Estimates for ideal, clean interfaces

According to estimated r2SCAN+rVV10, a film of tetragonal Ti2N(110) on trigonal Li2CeP2(0001) (remark: this method failed a lab check: work of separation) has an interfacial work of separation of 2.27 J m-2.
According to estimated r2SCAN+rVV10, a film of tetragonal NbAs(103) on rhombohedral KDyS2(0001) (remark: this method failed a lab check: work of separation) has an interfacial work of separation of 0.29 J m-2.
According to estimated r2SCAN+rVV10, P42/n Nb3Si(100) on P-3m1 SiTe2(10-10) has an interfacial work of separation of 2.75 J m-2.
At the estimated r2SCAN+rVV10 level, a film of hexagonal Nb2AlC(0001) on tetragonal CuGaTe2(103) (remark: this method failed a lab check: work of separation) shows an interfacial work of separation of 2.87 J m-2.